Machine-learning estimates, not calculations

## P4/mmm NbRu(110)/Fm-3m strontium fluoride (111) junction
ML-estimated r²SCAN+rVV10 results
remark: this method failed a lab check: work of separation
separation work: 1.09 J/m²

## P2₁/m tantalum trisulfide (10-2)/Pnma nickel monosilicide (011) junction
ML-estimated r²SCAN+rVV10 results
separation work: 1.12 J/m²